# Surrogate-model predictions for known or invented materials

When cubic MgBeGe (F-43m, #216) is calculated with ML-r²SCAN, the shear modulus μ is 58 GPa.

When orthorhombic ThPdSn (Pnma, #62) is calculated with ML-r²SCAN, the shear modulus μ is 41 GPa.

We ran ML-r²SCAN on monoclinic YAu6Sn (C2/m, #12) and found that its shear modulus μ is 18 GPa.

We ran ML-r²SCAN on hexagonal Ti3NiRh2Al3 (P-62m, #189) and found that its shear modulus μ is 80 GPa.

We ran ML-r²SCAN on orthorhombic Nb3MoN6 (Pmc2_1, #26) and found that its shear modulus μ is 182 GPa.

We ran ML-r²SCAN on rhombohedral Cr5Mo3Pt2F35 (R3, #146) and found that its shear modulus μ is 23 GPa.

We ran ML-r²SCAN on tetragonal Mn3CdO (P4/mmm, #123) and found that its shear modulus μ is 51 GPa.

We ran ML-PBEsol on rhombohedral SrNbGaSiGe3 (R3, #146) and found that its shear modulus μ is 44 GPa.